Properties predicted by machine learning (not simulated directly)

Ge1 Se1 Th1 [I4/mmm] / ML-PBEsol+SOC / intrinsic resistivity at 300 K 25.2 uOhm cm
Al2 Mg2 Pt1 Zn1 [P4mm] / ML-r2SCAN meta-GGA / intrinsic resistivity at 300 K 10.6 uOhm cm
Tm3CdN [Pm-3m] / ML-r2SCAN meta-GGA / intrinsic resistivity at 300 K 41.8 uOhm cm
Ti6VIr5 [Cmmm] / ML-DFT (PBEsol) / intrinsic resistivity at 300 K 28.1 uOhm cm
B4 Dy1 Ni1 [Pbam] / ML-r2SCAN meta-GGA / intrinsic resistivity at 300 K 31.2 uOhm cm
CdSb2 [P-3m1] / ML-PBEsol+SOC / intrinsic resistivity at 300 K 24.5 uOhm cm
Al1 Cu2 Ni2 Sc1 Si3 Y1 [Pm] / ML-r2SCAN meta-GGA / intrinsic resistivity at 300 K 17.5 uOhm cm
Ga4 Hg1 Te3 [P2/c] / ML-r2SCAN meta-GGA / intrinsic resistivity at 300 K 89 uOhm cm
Co1 Cr3 Na3 S8 [R-3m] / ML-r2SCAN meta-GGA / intrinsic resistivity at 300 K 94 uOhm cm
Al1 La6 Sb4 [Cmcm] / ML-r2SCAN meta-GGA / intrinsic resistivity at 300 K 124 uOhm cm
YZrScAlZn8 [P4mm] / ML-r2SCAN meta-GGA / intrinsic resistivity at 300 K 23.2 uOhm cm
Bi20 Ca9 In20 Mg6 [Immm] / ML-r2SCAN meta-GGA / intrinsic resistivity at 300 K 111 uOhm cm
Nb5 V2 [I-4m2] / ML-DFT (PBEsol) / intrinsic resistivity at 300 K 59 uOhm cm
Nb3 P4 [Immm] / ML-r2SCAN meta-GGA / intrinsic resistivity at 300 K 56 uOhm cm
Pt1 Th1 [Cmcm] / ML-PBEsol+SOC / intrinsic resistivity at 300 K 16.2 uOhm cm
O8 Pb1 Pd6 [Pm-3] / ML-r2SCAN meta-GGA / intrinsic resistivity at 300 K 29.1 uOhm cm
B2 Cr3 [P4/mbm] / ML-r2SCAN meta-GGA / intrinsic resistivity at 300 K 35.7 uOhm cm
Au6 Fe10 Nb3 Pt9 Ti2 [Amm2] / ML-r2SCAN meta-GGA / intrinsic resistivity at 300 K 37.5 uOhm cm
C27 Ta26 Th1 [Fm-3m] / ML-DFT (PBEsol) / intrinsic resistivity at 300 K 28.1 uOhm cm
Cr3 Ni3 Rh2 [Immm] / ML-r2SCAN meta-GGA / intrinsic resistivity at 300 K 33.0 uOhm cm
As4 Co6 Mg1 [P-6m2] / ML-r2SCAN meta-GGA / intrinsic resistivity at 300 K 71 uOhm cm
IrBi3 [Im-3] / ML-r2SCAN meta-GGA / intrinsic resistivity at 300 K 51 uOhm cm
Na2Eu3Au10 [P4/m] / ML-DFT (PBEsol) / intrinsic resistivity at 300 K 27.6 uOhm cm
Al4 As3 Hg1 [P2/c] / ML-r2SCAN meta-GGA / intrinsic resistivity at 300 K 46.4 uOhm cm